formula	space group	functional	ρλ product along the best axis [×10⁻¹⁶ Ω m²]
tetragonal La$_{8}$Mg$_{2}$Al	P4/mmm, No. 123	ML-r2SCAN meta-GGA	18
orthorhombic YAuGe	Cmm2, No. 35	ML-r2SCAN meta-GGA	61